ML-r2SCAN with HSE06's shift predicts that InGeSe glass (atomic ratio In:Ge:Se = 17:27:56) (remark: a learned potential made the glass; this method failed a lab check) has an estimated Tauc gap of 1.05 eV.

ML-r2SCAN meta-GGA predicts that non-crystalline FeCoB (atomic ratio Fe:Co:B = 50:14:36) (remark: a learned potential made the glass; the modulus is about 15% above a fully relaxed glass's) has a Young's modulus of 217 GPa.